As2CoMnO6 (P2_1/c, no. 14) by ML-DFT-r2SCAN -> magnetic energy difference ΔE = E_other − EFM (lowest-energy other order) -19 meV per magnetic atom
CsCuSiTe3 (C222_1, no. 20), evaluated at temperature T = 300 K by ML-r²SCAN+rVV10 -> frequency at which the normalised accumulated lattice thermal conductivity reaches 50% 24.0 cm⁻¹
Ir3Si (Cm, no. 8), neutral silicon vacancy, Si-rich chemical potentials by ML-DFT-r2SCAN -> change in total magnetization 0.00 Bohr magnetons
Zr4IrZn (P4/mmm) by ML-DFT-r2SCAN -> transport spin polarisation 1 %
Sr4Pt (I41/amd) by ML-DFT-r2SCAN -> Q_LSP (−ε′/ε″) at 633 nm 1.09
Nb2Pd3S8 (Pbam) by ML-r²SCAN shifted to the HSE06 gap -> refractive index in the long-wavelength limit 3.42
Gd2MgNiO6 (R-3, no. 148) by ML-r²SCAN+U -> m*h,∥c 1.94 m₀
Sr2Ni2Al (C2/c) by ML-DFT-r2SCAN -> solar-weighted absorptance of an optically thick sample 39.7 %
Li2PuAg2S4 (P1, no. 1) by ML-r²SCAN with spin–orbit coupling -> spin splitting of the conduction band 6.2 meV
InGaTeO6 (P-31c, no. 163), evaluated at temperature T = 300 K by ML-DFT-r2SCAN -> frequency at which the normalised accumulated lattice thermal conductivity reaches 50% 71.4 cm⁻¹
Li2Si13C13 (R3m, no. 160) by ML-r²SCAN shifted to the HSE06 gap -> predicted absorption onset relative to the band gap 1.684 eV
Ca3CeTh2P6 (C2/m, no. 12) by ML-r²SCAN+rVV10 and r²SCAN -> total infrared absorption intensity 8957 km/mol